Estimated by a model fitted to DFT

1. face-centered cubic Au(110) on tetragonal Co2B(101): ML-predicted r2SCAN+rVV10 work of separation 2.97 J/m²
2. Ca(111) in contact with BaF2(110): ML-predicted r2SCAN+rVV10 (remark: this method failed a lab check: a work of adhesion's change between two substrates) work of separation 0.62 J/m²
3. tetragonal AgAlS2(110) on cubic NaF(100): ML-predicted r2SCAN+rVV10 work of separation 0.41 J/m²
4. hexagonal ZnO(10-10) on orthorhombic PtF4(010): ML-predicted r2SCAN+rVV10 work of separation 0.88 J/m²
5. Pb(001) in contact with WB(110): ML-predicted r2SCAN+rVV10 (remark: this method has passed no lab check, and failed one on pairs that react) work of separation 1.46 J/m²
6. cubic Laves phase MgCu2(100) on hexagonal Hf2S(0001): ML-predicted r2SCAN+rVV10 work of separation 3.29 J/m²
7. cubic Mo3Si(100) on orthorhombic AlInN2(010) [wurtzite (10-10)]: ML-predicted r2SCAN+rVV10 (remark: this method failed a lab check: work of separation) work of separation 2.94 J/m²
8. bcc Cr(111) on CdI2-type PdTe2(0001): ML-predicted r2SCAN+rVV10 work of separation 2.86 J/m²
9. Li(110) in contact with NiSi(111): ML-predicted r2SCAN+rVV10 (remark: this method has passed no lab check, and failed one on pairs that react) work of separation 2.21 J/m²
10. cubic YIr2(110) on Cu3Au-type VIr3(110): ML-predicted r2SCAN+rVV10 work of separation 5.62 J/m²
11. Im-3m Nb(110) on Fm-3m LiF(100): ML-predicted r2SCAN+rVV10 (remark: this method failed a lab check: work of separation) work of separation 0.48 J/m²
12. Ti(0001) in contact with Sb2O3(100): ML-predicted r2SCAN+rVV10 (remark: this method failed a lab check: a work of adhesion's change between two substrates) work of separation 3.8 J/m²
13. Ti(0001) in contact with YTaO4(010): ML-predicted r2SCAN+rVV10 (remark: this method failed a lab check: a work of adhesion's change between two substrates) work of separation 2.18 J/m²
14. Pnma LaGaO3(100) on F-43m AlSb(110): ML-predicted r2SCAN+rVV10 work of separation 1.18 J/m²
15. stannite-type Cu2CdGeTe4(001) on tetragonal Ba2CaWO6(001): ML-predicted r2SCAN+rVV10 work of separation 1.01 J/m²
16. cubic LuRh2(111) on cubic LaRh2(111): ML-predicted r2SCAN+rVV10 work of separation 4.17 J/m²
17. CuAu(101) in contact with α-cristobalite-structured SiO2(001): ML-predicted r2SCAN+rVV10 (remark: this method failed a lab check: a work of adhesion's change between two substrates) work of separation 1.35 J/m²
18. hexagonal Cr2AlC(0001) on tetragonal Ta5Si3(101): ML-predicted r2SCAN+rVV10 work of separation 5.19 J/m²
19. Pm-3m HfRu(110) on Pnma SnSe(100): ML-predicted r2SCAN+rVV10 (remark: this method failed a lab check: work of separation) work of separation 1.95 J/m²
20. α-Ti2Se(100) on β-Co(100): ML-predicted r2SCAN+rVV10 work of separation 4.14 J/m²
21. cubic TiPtGe(110) on tetragonal Cu2ZnSiTe4(110): ML-predicted r2SCAN+rVV10 work of separation 1.74 J/m²
22. orthorhombic Ru2Si(100) on orthorhombic TiSi(001): ML-predicted r2SCAN+rVV10 work of separation 4.52 J/m²
23. tetragonal Pd4Se(100) on tetragonal Y2BiO2(001): ML-predicted r2SCAN+rVV10 work of separation 3.43 J/m²
24. I4/mcm Mo5Ge3(110) on Fd-3m ScNi2(110): ML-predicted r2SCAN+rVV10 work of separation 4.24 J/m²